# Estimates from a network trained on simulations for possibly hypothetical materials (not calculations)

C₉H₄ClErN₂O₈ (space group P-1), (101) facet / ML-DFT-r2SCAN / E_surf 0.23 J m-2
Sr₆Mg₇ (space group R-3m) / ML-DFT-r2SCAN / ħω_p 3.14 eV
CdZnTe₂(001)/TiPt₃ interface / ML-DFT-r2SCAN / interface energy 0.97 J m-2
Bi₂ZnO₆ (space group P-31m) / ML-DFT-HSE06 / predicted VBM–CBM gap 1.15 eV
AgIn₅Se₈(001)/SnO₂(100) heterojunction, fit 3 / ML-r2SCAN+rVV10 with HSE06 band edges / valence-band offset (film minus the substrate) 2.91 eV
amorphous Sb36S64 / ML-r2SCAN with HSE06's shift (remark: a learned potential made the glass; this method failed a lab check) / predicted Tauc gap 1.86 eV
NiCuO₂ (space group R-3m), (11-20) facet / ML-DFT-r2SCAN / vacuum work function 5.04 eV
amorphous Te38Se37Ga25 / ML-r2SCAN+rVV10 (remark: a learned potential made the glass) / formation energy relative to the pure elements -0.28 eV per atom
TlZn₂VF₈ (space group P-1) / ML-r2SCAN+U / m_e* 27.6 m_e
MoAl₂Zn (space group P4/mmm) / ML-DFT-r2SCAN / heat of formation -0.24 eV per atom
monolayer WSSe (S side down)/HfTe₂ / ML-r2SCAN+rVV10 / rigid work of separation 0.26 J m-2
glassy 50.3ZrO₂-38TiO₂-11.7Al₂O₃ (mol%) / ML-r2SCAN+rVV10 (remark: a learned potential made the glass) / formation energy relative to the pure elements -3.46 eV per atom
SrTa₂O₆(100) on a BaSnO₃(110) substrate, fit 4 / ML-r2SCAN+rVV10 (remark: this method failed a lab check) / interface separation energy 2.71 J m-2
Tl in the Cu matrix (T = 700 K) / ML-DFT-r2SCAN / Gibbs free energy of grain boundary segregation -0.73 eV
glassy 59.7Al₂O₃-31.9CaO-8.4B₂O₃ (mol%) / ML-r2SCAN with HSE06's shift (remark: a learned potential made the glass; this method failed a lab check) / predicted Tauc gap 5.73 eV
GaGeMoO₆ (space group P4₂nm) / ML-r2SCAN+U / m_h* 4.7 m_e
Ra₃La₃BW₂O₁₅ (space group P-3m1) / ML-DFT-r2SCAN / m_h* 4.2 m_e
ZrTe₂(0001)/Bi₄Si₃O₁₂(110) interface / ML-r2SCAN+rVV10 with HSE06 band edges (remark: this method failed a lab check) / electron injection barrier 2.31 eV
VNi₆Zn₅ (space group Cmmm), (010) facet / ML-DFT-PBEsol / E_surf 1.84 J m-2
SrLa2Sn3Ir3 (space group P2) / ML-DFT-r2SCAN / bulk modulus K 96 GPa
BaCa(CO₃)₂ (space group P2₁/m) / ML-DFT-HSE06 / electronic dielectric constant 2.69
Hf₂CN (space group R-3m), (10-14) facet / ML-RPBE / ΔE_C (RPBE) 3.18 eV
C₉H₁₀N₂F (space group P-1) / ML-r2SCAN+rVV10 / bulk modulus K 13.1 GPa
Pt(100)/PtS(101) interface / ML-r2SCAN+rVV10 with HSE06 band edges (remark: this method failed a lab check) / electron injection barrier 0.81 eV